InAs0.9375Sb0.0625/In0.8125Al0.1875As0.6875Sb0.3125 grown on GaSb(110)
functional: ML-HSE06 + SOC
remark: this method failed a lab check
electron barrier from the first layer into the second: 0.4 eV

Zn0.25Mg0.75Se0.75Te0.25/AlSb grown on GaSb(001)
functional: ML-HSE06 + SOC
remark: this method failed a lab check
hole barrier from the first layer into the second: -1.5 eV

trigonal SrAlGa4Fe7Sn2 (space group P3m1, no. 156)
functional: ML-r2SCAN meta-GGA
shear modulus: 47 GPa

a-Hf0.66Ta0.27Ti0.07O2.13
functional: ML-r2SCAN+rVV10
remark: a learned potential made the glass
Young's modulus: 132 GPa

La3GaTe2 (space group Fddd), (103) surface
functional: ML-r2SCAN+rVV10
work function: 3.3 eV

amorphous Al83Ba17 oxide
functional: ML-r2SCAN meta-GGA
remark: a learned potential made the glass
static dielectric constant: 9

orthorhombic Ga3In (space group Pcca, no. 54), Ga diffusion via vacancies, path: the easiest
functional: ML-r2SCAN on a learned potential's paths
migration barrier: 0.2 eV

a-Zn0.31Zr0.28Hf0.22Ta0.19O1.78
functional: ML-r2SCAN+rVV10
remark: a learned potential made the glass
density: 7.1 g/cm³